* Fm-3m ScB12(110) on F-43m AgI(111)A, fit 3: ML-r²SCAN+rVV10 with HSE06 band edges (remark: this method failed a lab check) electron barrier 1.22 eV
* Hf(10-10) (P63/mmc)/CdS(11-20) (P63mc) interface: ML-r²SCAN+rVV10 with HSE06 band edges (remark: this method failed a lab check) electron barrier -0.07 eV
* Ag(100) (Fm-3m)/SmSF(001) (P4/nmm) interface: ML-r²SCAN+rVV10 with HSE06 band edges (remark: this method failed a lab check; 4f levels left out) electron barrier -0.19 eV
* SrRuO3(010) (Pnma)/CaCN2(01-12) (R-3m) interface: ML-r²SCAN+rVV10 with HSE06 band edges (remark: this method failed a lab check) electron barrier 3.11 eV